# ML estimates for known or invented materials

ML-r2SCAN gives CdNi on amorphous Al2O3 with 7 O/nm² between them (remark: a learned potential made the glass; this method failed a lab check) an EWF of 5.24 eV.
ML-r2SCAN predicts that tetragonal KScTe2 (potassium scandium telluride) (space group No. 141) (temperature: 300) has a Tr(κ_L)/3 of the isotopically pure material at room temperature (BTE, r2SCAN functional) of 1.97 W/m-K.
ML-HSE06 predicts that monoclinic KLiOsBr6 (potassium lithium osmium bromide) (space group No. 5) has an estimated electronic band gap of 1.43 eV.
ML-r²SCAN+rVV10 predicts that monoclinic KMg3Rb2Te9Y3 (space group No. 8) (at T = 300 K) has a κ_lat without phonon-isotope scattering of 0.95 W/m-K.